According to ML-r2SCAN with HSE06 band edges, Bi on Ga's site in KBiGa4S8 (Fddd) (remark: further charges may be stable) has a transition level above valence band (+1/0) of 0.90 eV.
According to ML-HSE06 + SOC, an Al0.8125In0.1875P/Sn heterostructure, (001) orientation, at the in-plane lattice constant of GaAs (remark: this method failed a lab check) has a hole barrier from the first layer into the second of -1.50 eV.
According to ML-r2SCAN+rVV10 with HSE06 band edges, PdSe (001) grown on NaBr (100) has a valence offset (film less substrate) of 2.00 eV.
At the ML-HSE06 hybrid DFT level, the barium zirconium ruthenium fluoride Ba2Zr3RuF20 (P1, No. 1) shows a predicted band gap of 3.03 eV.
At the ML-r2SCAN+rVV10 level, YMnErSe3 (P21/m) (remark: without LO-TO splitting) shows a highest zone-center phonon of 243 cm⁻¹.
At the ML-r2SCAN meta-GGA level, the (11-20) facet of Li5HfMgBiSe7 (P3m1, No. 156) shows an ionization energy of 5.49 eV.
At the ML-r2SCAN meta-GGA level, a-Fe0.84P0.11Y0.05 (remark: a learned potential made the glass; the modulus is about 15% above a fully relaxed glass's) shows a Young's modulus of 131 GPa.
According to ML-r2SCAN meta-GGA, the (0001) facet of intermetallic Al2WRu3 (P-3m1, No. 164) has a work function of 4.55 eV.